# Properties predicted by machine learning for possibly hypothetical materials (not first-principles results)

Compound	Space group	Method	Estimated band gap [eV]
CsClO4	Pnma	ML-HSE	8.02
LiLuCu2O4	P1	ML-HSE	2.62
CaYLiTe3	C2/m	ML-HSE	1.48
CsMo3Te3	P63/m	ML-HSE	0.00
CsSrCrCl6	P312	ML-HSE	4.26
Au4Zn4Pt	I4/m	ML-HSE	0.00
Sr2YMoH12Pt2	P-1	ML-HSE	1.08
Na12V2CuBr4Cl16	Pmc21	ML-HSE	1.90
AgBrO2F2	Cmcm	ML-HSE	3.57
CsTl(NO3)2	C2/c	ML-GW (G0W0 from r2SCAN)	6.40
iodine dioxide fluoride (IO2F)	R32	ML-HSE	4.11
Ta2Ge2O8(SO4)	Cc	ML-HSE	5.83
Mg2SO5	C2/c	ML-HSE	7.07
NiPuS2Cl2	Cm	ML-HSE	1.32
LaV3O9	Pnma	ML-HSE	4.17
Ce(OH)2Cl	P21/m	ML-HSE	4.20
CdAu2GeTeS3	Cm	ML-HSE	0.88
ZnAlPSe	P21	ML-HSE	2.97
CsAuGeSe3	C2/m	ML-HSE	1.94
CsGa3I8Br8	Pmm2	ML-HSE	2.18
C12H16N2O5S	P-1	ML-HSE	3.91
Rb2Zr2V4Hg8Se	P1	ML-HSE	0.00
C6O6H10	R3m	ML-HSE	6.86
ordered CdTe0.75Se0.25	Pmm2	ML-DD-r2SCANH with spin-orbit coupling	1.41
Sc2Cu4Si2S4O5	Pmn21	ML-GW (G0W0 from r2SCAN)	2.50
CaCuYS3	P21/m	ML-HSE	1.58
MgMnSi4	F-43m	ML-DD-r2SCANH with spin-orbit coupling	0.26
ordered Fr3Tl2Br3.5Cl3.5	I4/mmm	ML-HSE	0.22
Ca4As2S	I-42d	ML-HSE	2.28
SrLaAgO3	P21/m	ML-HSE	3.64
Cs2Mn3GaP3O9F9	Pmc21	ML-HSE	4.44
KZn2LuTe4	Fmm2	ML-DD-RSH-CAM with spin-orbit coupling	2.14